Estimates, from a fitted model

Table. ML-estimated band gap [eV].
ZrTe0.01S0.99Se (P-3m1, #164), 1.32
RbSb1.8As0.2O4, 3.11
ScI2.85Br0.15O9 (P6_3, #173), 4.32
sodium yttrium selenide NaYSe2, 3.23
Rb3Ce2DyTe6, 1.87
zinc silver copper sulfide Zn0.951Ag0.0008Cu0.0133S, 3.54
NdRuO3 (Pnma), 0.37
CsBa10PrP6S27, 3.21
LiYb5S8 (C2/m), 1.91
strontium ytterbium aluminum oxide Sr3YbAlO6 (R-3c, #167), 3.80
Ba10Cu2GeB6S22, 2.47
tin palladium bromide Sn2.91Pd0.09Br8, 2.63
Sm6Eu2SiO13, 2.85
lanthanum bismuth sulfide La0.46Bi1.54S3 (C2/m, #12), 0.93
Ho3NaSb3CdP, 0.61
Ag0.465Ga0.43Ge0.565S1.96Te0.04, 2.80